Estimates from a network trained on simulations for real and hypothetical materials.

ML-r2SCAN+D3 predicts that a-As45Se55 (remark: a learned potential made the glass) has a predicted bandgap energy with band tails omitted of 1.67 eV. ML-HSE06 predicts that amorphous Al44Sc40As16 oxide (remark: a learned potential made the glass) has a predicted E_gap (incl. tail states) of 5.07 eV. ML-r2SCAN+D3 gives a-Ga21Ge23Te28S28 (remark: a learned potential made the glass) a predicted bandgap energy with band tails omitted of 1.42 eV. ML-HSE06 gives a-Y0.71Si0.29O0.946N0.466 (remark: a learned potential made the glass) a predicted E_gap (incl. tail states) of 3.88 eV.